ML-HSE06 gives K2BaCeSe4 (Imma) an estimated band gap including spin-orbit coupling of 1.53 eV.
ML-r2SCAN gives GaHf5Ni4 (No. 123) an estimated band gap including spin-orbit coupling of 0.00 eV.